Formula & Symmetry & Method & Result \\
\hline
LiFeSiSe4 & Pc & ML-r2SCAN+U and HSE06 & electronic permittivity 5.73 \\
CuPO4 & C2/m & ML-r2SCAN and r2SCAN+rVV10 & electronic permittivity 6.58 \\
HGaSiO4 & P63 & ML-r2SCAN & electronic permittivity 2.57 \\
BaIn$_6$SiAg$_2$Te$_2$Se$_{11}$ & Imm2 & ML-r2SCAN & electronic permittivity by r2SCAN 7.43 \\
C24H31BN9Tl & R3m & ML-HSE06 & electronic permittivity 2.59 \\
Ca$_2$MnCrO$_6$ & P-1 & ML-HSE06 & electronic permittivity 6.95 \\
NaLiZnS$_2$ & P3m1 & ML-r2SCAN & electronic permittivity by r2SCAN 4.45 \\
magnesium ditelluride (MgTe$_2$) & Pa-3 & ML-HSEsol & electronic permittivity 8.3 \\